Q: What does ML-r2SCAN with HSE06 band edges give for the RuGa/β-Ga₂O₃(100) contact (remark: this method failed a lab check)?
A: The electron barrier is 0.43 eV.

Task: estimate the ML-r2SCAN+rVV10 result for the (110) surface plane of tetragonal Cl3 Fr1 Pb1 in P4/mbm, No. 127.
Answer: surface energy 0.24 J/m2

Q: What does ML-r2SCAN on a learned potential's paths give for cesium vacancy hopping in monoclinic Cs1 Sc6 Te8 in P2/m, No. 10 (path: the easiest)?
A: The migration barrier is 0.85 eV.

Q: What does ML-RPBE give for the (110) surface plane of cubic Ga1 Ta1 in Pm3̄m, No. 221?
A: The adsorption energy of N2 by RPBE is -1.30 eV.

Q: What does ML-r2SCAN give for tetragonal Ba7 Cd2 Hf4 Mg4 O21 in I4̄m2, No. 119?
A: The electronic permittivity by r2SCAN is 4.05.

Q: What does ML-r2SCAN give for tetragonal Ba2 Ca1 Mn16 in P4mm, No. 99?
A: The formation energy is 0.07 eV/atom.

Task: estimate the ML-RPBE result for the (0001) surface plane of hexagonal F1 Nb3 O12 Sr5 in P6₃/m, No. 176.
Answer: adsorption energy of S by RPBE 1.13 eV

Q: What does ML-r2SCAN+U give for a neutral O vacancy in MgPdO2 in R-3m (O-rich)?
A: The formation energy is 3.57 eV.

Q: What does ML-r2SCAN+U give for monoclinic C2 F6 N4 Th1 Y8 in C2/m, No. 12?
A: The formation energy is -2.64 eV/atom.

Q: What does ML-r2SCAN with HSE06 band edges give for the Ti₂N/InP(001) contact (remark: this method failed a lab check)?
A: The electron barrier is 0.35 eV.

Task: estimate the ML-HSE06 result for Mg on Y's site in BaYAgSe3 in Cmcm (remark: further charges may be stable).
Answer: transition level above valence band (0/-1) 0.06 eV

Task: estimate the ML-r2SCAN+rVV10 with HSE06 band edges result for tetragonal BaO₂(110) on a trigonal CaMg₂As₂(0001) substrate.
Answer: valence offset (film less substrate) -2.64 eV